Estimates, from a fitted model

IIRC the ML-estimated shear modulus of tantalum carbide (Ta3C) is around 125 gigapascals.
IIRC the ML-estimated shear modulus of Na3Ca2Al8 intermetallic is around 36.3 gigapascals.
IIRC the ML-estimated shear modulus of Ge2N7 is around 62 gigapascals.
IIRC the ML-estimated shear modulus of B2Ga2Y is around 66 gigapascals.
IIRC the ML-estimated shear modulus of Zr0.95C0.05N0.935 is around 158 gigapascals.